# Values estimated by a neural network for real and hypothetical materials (not simulated directly)

With ML-r²SCAN+rVV10, we obtain for non-crystalline boron niobium oxide (Nb/(B+Nb) = 0.39) (remark: a learned potential made the glass) a formation energy of -2.6 eV/atom.
Calculations on Co₄Pd₃Ga(001) [No. 71] with ML-RPBE yield an adsorption energy of H by RPBE of -0.2 eV.
Calculations on Sr₃Au₄Si₂ [No. 12] with ML-r2SCAN yield a plasma frequency of 3.4 eV.
With ML-r²SCAN+rVV10, we obtain for amorphous Sn39P27Zn20Hf14 oxide (remark: a learned potential made the glass) a formation energy of -2.2 eV/atom.
Calculations on Cs/Pa site exchange in Cs₂PaBr₆ [No. 136] (charge: 0) with ML-r²SCAN+rVV10 yield an energy to exchange two nearby atoms of 3.3 eV.
With ML-r²SCAN+D3, we obtain for non-crystalline Se-As-S (37 at.% As and 11 at.% S, balance Se) (remark: a learned potential made the glass) a formation energy of 0.0 eV/atom.
With ML-r2SCAN, we obtain for NaBeVO₄(011) [No. 33] a surface energy of 0.6 J/m².
With ML-r2SCAN, we obtain for NaLiMgUO₄ [No. 2] a mean electron effective mass of 6 electron masses.
With ML-r²SCAN+rVV10, we obtain for CaGeSe2 [R-3m] (at 300 K) an isotopically pure lattice thermal conductivity of 1.6 W/(m K).
Calculations on Cu on La's site in LaCuTeS [P21/c] (in the growth that favours it most) with ML-r²SCAN with HSE06 band edges (remark: further charges may be stable) yield a formation energy with Fermi level in mid gap of 1.4 eV.
With ML-r2SCAN, we obtain for Na₄Al₂₀O₃₁ [No. 1] a formation energy of -3.1 eV per atom.
With ML-r²SCAN+rVV10, we obtain for non-crystalline Se-Zn-Ba (36 at.% Zn and 22 at.% Ba, balance Se) (remark: a learned potential made the glass) a density of 5.1 g/cm³.